Surrogate-model predictions

| formula | method | remark | work of separation [J/m²] |
|---|---|---|---|
| Gd2BiO2 (101) (I4/mmm) on WC (10-10) (P-6m2) | ML-predicted r2SCAN+rVV10 | - | 1.8 |
| I4/m Ba2CaWO6(110) on P-4m2 InGaAs2(100) [zincblende (110)] | ML-predicted r2SCAN+rVV10 | - | 0.77 |
| CsPbF3 (100) (Pm-3m) on Ba3In2O6 (001) (I4/mmm) | ML-predicted r2SCAN+rVV10 | - | 0.63 |
| TaN (10-10) (P-62m) on TiSi2 (010) (Cmcm) | ML-predicted r2SCAN+rVV10 | - | 3.66 |
| NbP (001) (I4_1md) on Cu2HgGeS4 (001) (I-42m) | ML-predicted r2SCAN+rVV10 | this method failed a lab check: work of separation | 2.51 |
| Sb2Se3 (100) (Pnma) on LaScO3 (001) (Pnma) | ML-predicted r2SCAN+rVV10 | - | 0.61 |
| LaMg3 (110) (Fm-3m) on AgInTe2 (110) (I-42d) | ML-predicted r2SCAN+rVV10 | this method failed a lab check: work of separation | 1.4 |
| Pm-3m CuAu3(100) on Cc Ga2Se3(010) | ML-predicted r2SCAN+rVV10 | this method failed a lab check: work of separation | 1.26 |
| P4/mbm V3B2(201) on Fm-3m Li3Sb(110) | ML-predicted r2SCAN+rVV10 | this method failed a lab check: work of separation | 1.96 |
| Rh (110) (Fm-3m) on TaB2 (10-11) (P6/mmm) | ML-predicted r2SCAN+rVV10 | - | 4.22 |
| I4/mcm TiSb2(101) on P63/mmc MoS2(0001) | ML-predicted r2SCAN+rVV10 | this method failed a lab check: work of separation | 0.45 |
| Ni2B (110) (I4/mcm) on Ni3Sn4 (20-1) (C2/m) | ML-predicted r2SCAN+rVV10 | - | 3.33 |